Rough figures, taken from calculations and perturbed at random.

With exchange and correlation described by approximate r²SCAN, the top of the highest hop in which the guest moves for the Ge–vacancy pair moving on the Ta sublattice in bcc tantalum is 1.09 eV.
Within approximate HSE, the top of the highest hop in which the guest moves for the Sn–vacancy pair moving on the La sublattice in hexagonal lanthana (-2 charge state) comes to 1.6 eV.
With exchange and correlation described by approximate HSE, the top of the highest hop in which the guest moves for the Hf–vacancy pair moving on the Ti sublattice in rutile titanium dioxide (-4 charge state) is about 2.24 eV.
As for the Cr–vacancy pair moving on the Ti sublattice in rock-salt titanium carbide (remark: The search reached its limit of time before it had tried every likely hop, so a lower path is likelier than usual; The C atoms round a vacancy of Ti can bond to each other in many ways, of which a search meets only some), the top of the highest hop in which the guest moves with approximate r²SCAN comes out at 7.69 eV.
